{"compound": "P6/mmm ZrB2(0001) on I-4 Cu2ZnSnS4(100)", "method": "ML-r2SCAN+rVV10", "dipole potential step across the interface [eV]": -0.58}
{"compound": "P-3m1 SrMg2N2(0001) on F-43m GaSb(110)", "method": "ML-r2SCAN+rVV10", "dipole potential step across the interface [eV]": -1.41}